# Values estimated by a neural network

We ran ML-r2SCAN+rVV10 on La₃N₄Sc₂ (space group Immm, No. 71) and found that its shear modulus G is 71 GPa.
When AlCo₂Cu₂GaTi₂ (space group P-4m2, No. 115) is calculated with ML-r²SCAN, the shear modulus G is 82 GPa.